- film of a-Mg₀.₇Ho₀.₃O₁.₁₅ on 1L WS₂: ML-r²SCAN with hybrid band edges (remark: a learned potential made the glass; this method failed a lab check; 4f levels left out) conduction-edge offset (Mg₀.₇Ho₀.₃O₁.₁₅ minus WS₂) 2.81 eV
- film of a-Dy₂O₃ on Si: ML-r²SCAN with hybrid band edges (remark: a learned potential made the glass; this method failed a lab check; 4f levels left out) conduction-edge offset (Dy₂O₃ minus Si) 1.46 eV
- amorphous La1O0.33N0.78 on monolayer WS2: ML-r²SCAN with hybrid band edges (remark: a learned potential made the glass; this method failed a lab check) conduction-edge offset (La₁O₀.₃₃N₀.₇₈ minus WS₂) 1.49 eV
- amorphous Tb0.9Ga0.1O1.5 on GaN: ML-r²SCAN with hybrid band edges (remark: a learned potential made the glass; this method failed a lab check; 4f levels left out) conduction-edge offset (Tb₀.₉Ga₀.₁O₁.₅ minus GaN) 1.22 eV
- film of a-Er₀.₅Ga₀.₅O₀.₉₁N₀.₃₉ on GaN: ML-r²SCAN with hybrid band edges (remark: a learned potential made the glass; this method failed a lab check; 4f levels left out) conduction-edge offset (Er₀.₅Ga₀.₅O₀.₉₁N₀.₃₉ minus GaN) 0.67 eV
- film of a-B₀.₈Ta₀.₂O₁.₇ on Ge: ML-r²SCAN with hybrid band edges (remark: a learned potential made the glass; this method failed a lab check) conduction-edge offset (B₀.₈Ta₀.₂O₁.₇ minus Ge) 2.79 eV
- film of a-Ta₀.₉Al₀.₁O₂.₄ on InGaAs₂: ML-r²SCAN with hybrid band edges (remark: a learned potential made the glass; this method failed a lab check) conduction-edge offset (Ta₀.₉Al₀.₁O₂.₄ minus InGaAs₂) 2.07 eV
- film of a-Hf₀.₉Zn₀.₁O₁.₆₃N₀.₁₈ on 1L MoTe₂: ML-r²SCAN with hybrid band edges (remark: a learned potential made the glass; this method failed a lab check) conduction-edge offset (Hf₀.₉Zn₀.₁O₁.₆₃N₀.₁₈ minus MoTe₂) 1.73 eV
- amorphous La2Ti2O7 on GaN: ML-r²SCAN with hybrid band edges (remark: a learned potential made the glass; this method failed a lab check) conduction-edge offset (La₂Ti₂O₇ minus GaN) 1.40 eV
- film of a-B₀.₈Ga₀.₂O₂.₀₆N₀.₂₃ on GaN: ML-r²SCAN with hybrid band edges (remark: a learned potential made the glass; this method failed a lab check) conduction-edge offset (B₀.₈Ga₀.₂O₂.₀₆N₀.₂₃ minus GaN) 3.38 eV
- film of a-Lu₀.₆La₀.₄O₁.₅ on GaN: ML-r²SCAN with hybrid band edges (remark: a learned potential made the glass; this method failed a lab check) conduction-edge offset (Lu₀.₆La₀.₄O₁.₅ minus GaN) 1.56 eV
- amorphous Lu0.8Ti0.2O1.6 on GaN: ML-r²SCAN with hybrid band edges (remark: a learned potential made the glass; this method failed a lab check) conduction-edge offset (Lu₀.₈Ti₀.₂O₁.₆ minus GaN) 1.39 eV
- amorphous ZrSiO4 on 4H-SiC: ML-r²SCAN with hybrid band edges (remark: a learned potential made the glass; this method failed a lab check) conduction-edge offset (ZrSiO₄ minus 4H-SiC) 1.38 eV
- film of a-Hf₀.₈Er₀.₂O₁.₆₃N₀.₁₈ on GaN: ML-r²SCAN with hybrid band edges (remark: a learned potential made the glass; this method failed a lab check; 4f levels left out) conduction-edge offset (Hf₀.₈Er₀.₂O₁.₆₃N₀.₁₈ minus GaN) 1.58 eV
- film of a-Sc₀.₇In₀.₃O₁.₅ on 1L MoS₂: ML-r²SCAN with hybrid band edges (remark: a learned potential made the glass; this method failed a lab check) conduction-edge offset (Sc₀.₇In₀.₃O₁.₅ minus MoS₂) 1.72 eV
- amorphous Ti0.7Ta0.3O2.15 on SiGe: ML-r²SCAN with hybrid band edges (remark: a learned potential made the glass; this method failed a lab check) conduction-edge offset (Ti₀.₇Ta₀.₃O₂.₁₅ minus SiGe) 0.60 eV
- film of a-Y₀.₇Si₀.₃O₁.₆₅ on Ga₂AsP: ML-r²SCAN with hybrid band edges (remark: a learned potential made the glass; this method failed a lab check) conduction-edge offset (Y₀.₇Si₀.₃O₁.₆₅ minus Ga₂AsP) 1.98 eV
- film of a-Nb₂O₅ on GaSb: ML-r²SCAN with hybrid band edges (remark: a learned potential made the glass; this method failed a lab check) conduction-edge offset (Nb₂O₅ minus GaSb) 0.67 eV
- film of a-N₂O₅ on GaAs: ML-r²SCAN with hybrid band edges (remark: a learned potential made the glass; this method failed a lab check) conduction-edge offset (N₂O₅ minus GaAs) 2.25 eV
- film of a-Sc₀.₆B₀.₄O₁.₅ on AlGaAs₂: ML-r²SCAN with hybrid band edges (remark: a learned potential made the glass; this method failed a lab check) conduction-edge offset (Sc₀.₆B₀.₄O₁.₅ minus AlGaAs₂) 1.71 eV
- film of a-Hf₀.₇Tb₀.₃O₁.₈₅ on GaN: ML-r²SCAN with hybrid band edges (remark: a learned potential made the glass; this method failed a lab check; 4f levels left out) conduction-edge offset (Hf₀.₇Tb₀.₃O₁.₈₅ minus GaN) 1.78 eV
- film of a-Ga₀.₆Tm₀.₄O₁.₅ on 1L WSe₂: ML-r²SCAN with hybrid band edges (remark: a learned potential made the glass; this method failed a lab check; 4f levels left out) conduction-edge offset (Ga₀.₆Tm₀.₄O₁.₅ minus WSe₂) 0.66 eV
- amorphous Ga0.9Si0.1S1.33N0.15 on GaN: ML-r²SCAN with hybrid band edges (remark: a learned potential made the glass; this method failed a lab check) conduction-edge offset (Ga₀.₉Si₀.₁S₁.₃₃N₀.₁₅ minus GaN) 1.29 eV
- amorphous Be0.8Al0.2O1.1 on monolayer MoS2: ML-r²SCAN with hybrid band edges (remark: a learned potential made the glass; this method failed a lab check) conduction-edge offset (Be₀.₈Al₀.₂O₁.₁ minus MoS₂) 3.52 eV
- film of a-Ga₀.₉La₀.₁O₁.₅ on 1L MoS₂: ML-r²SCAN with hybrid band edges (remark: a learned potential made the glass; this method failed a lab check) conduction-edge offset (Ga₀.₉La₀.₁O₁.₅ minus MoS₂) 0.70 eV
- amorphous Zn0.5Si0.5O0.91N0.39 on 4H-SiC: ML-r²SCAN with hybrid band edges (remark: a learned potential made the glass; this method failed a lab check) conduction-edge offset (Zn₀.₅Si₀.₅O₀.₉₁N₀.₃₉ minus 4H-SiC) 0.37 eV
- film of a-Al₀.₇Ta₀.₃O₁.₈ on 1L WS₂: ML-r²SCAN with hybrid band edges (remark: a learned potential made the glass; this method failed a lab check) conduction-edge offset (Al₀.₇Ta₀.₃O₁.₈ minus WS₂) 1.43 eV
- amorphous Hf0.8Sc0.2O1.38N0.35 on monolayer MoSe2: ML-r²SCAN with hybrid band edges (remark: a learned potential made the glass; this method failed a lab check) conduction-edge offset (Hf₀.₈Sc₀.₂O₁.₃₈N₀.₃₅ minus MoSe₂) 1.80 eV
- film of a-AlPO₄ on SiGe₃: ML-r²SCAN with hybrid band edges (remark: a learned potential made the glass; this method failed a lab check) conduction-edge offset (AlPO₄ minus SiGe₃) 3.93 eV
- film of a-Ga₀.₆Ti₀.₄O₁.₅ on Si: ML-r²SCAN with hybrid band edges (remark: a learned potential made the glass; this method failed a lab check) conduction-edge offset (Ga₀.₆Ti₀.₄O₁.₅ minus Si) 0.35 eV
- amorphous Ta1O1.52N0.65 on SiGe: ML-r²SCAN with hybrid band edges (remark: a learned potential made the glass; this method failed a lab check) conduction-edge offset (Ta₁O₁.₅₂N₀.₆₅ minus SiGe) 0.53 eV
- amorphous Al0.8Si0.2O0.64N0.64 on monolayer MoTe2: ML-r²SCAN with hybrid band edges (remark: a learned potential made the glass; this method failed a lab check) conduction-edge offset (Al₀.₈Si₀.₂O₀.₆₄N₀.₆₄ minus MoTe₂) 1.32 eV